Estimated by a model fitted to DFT

{"compound": "N2 O1 Si2", "space_group": "Cmc21", "system": "Zn_Si–Mg_Si pair", "method": "estimated HSE", "E_bind (Mg_Si′′ + Zn_Si′ → (Mg_Si-Zn_Si)′′′, positive means attraction) [eV]": -0.84}
{"compound": "α-quartz SiO2", "system": "C_i–Li_Si pair", "method": "surrogate HSE", "E_bind (Li_Si′′′ + C_i′′ → (Li_Si-C_i)′′′′′, positive means attraction) [eV]": -2.59}
{"compound": "C", "space_group": "Fd-3m", "system": "Ge on C's site next to a vacancy of C", "method": "ML-estimated HSE", "E_bind (Fermi energy at mid-gap, positive means attraction) [eV]": 6.71}
{"compound": "m-ZrO2", "system": "Zn_Zr–Nb_Zr pair", "method": "ML-HSE", "E_bind (Nb_Zr^• + Zn_Zr′ → (Nb_Zr-Zn_Zr)^×, positive means attraction) [eV]": 0.44}
{"compound": "wurtzite BeO", "space_group": "P63mc", "system": "B on Be's site next to In on Be's site", "method": "surrogate HSE", "E_bind (B_Be′′ + In_Be′ → (B_Be-In_Be)′′′, positive means attraction) [eV]": 2.03}
{"compound": "4H-SiC", "space_group": "P63mc", "system": "Ge on C's site next to interstitial H", "method": "surrogate HSE", "E_bind (Ge_C^× + H_i^• → (Ge_C-H_i)^•, positive means attraction) [eV]": 0.37}
{"compound": "Ga1 In1 O4 Zn1", "space_group": "P2/m", "system": "Si_Zn–Ca_Zn pair, an ordered alloy", "method": "ML-predicted HSE", "E_bind (Ca_Zn^× + Si_Zn^•• → (Ca_Zn-Si_Zn)^••, positive means attraction) [eV]": 0.16}
{"compound": "monoclinic HfO2", "system": "Sr_Hf–Al_Hf pair", "method": "ML-HSE", "E_bind (neutral defects, positive means attraction) [eV]": 1.73}
{"compound": "wurtzite GaN", "space_group": "P63mc", "system": "Ge on Ga's site next to interstitial Ga", "method": "ML-HSE", "E_bind (Ge_Ga^• + Ga_i^• + 2 e⁻ → (Ge_Ga-Ga_i)^×, positive means attraction) [eV]": 0.37}
{"compound": "diamond cubic Si", "system": "Co_i–V_Si pair", "method": "ML-estimated HSE", "E_bind (V_Si′′ + Co_i^× → (V_Si-Co_i)′′, positive means attraction) [eV]": 2.01}
{"compound": "zinc-blende Si0.5Ge0.5", "space_group": "F-43m", "system": "Sb_Si–Na_Ge pair, an ordered alloy", "method": "ML-predicted HSE", "E_bind (Fermi energy at the conduction band edge, positive means attraction) [eV]": 1.12}
{"compound": "wurtzite AlN", "space_group": "P63mc", "system": "Mn_i–As_N pair", "method": "estimated HSE", "E_bind (As_N^• + Mn_i^•• → (As_N-Mn_i)^•••, positive means attraction) [eV]": 0.41}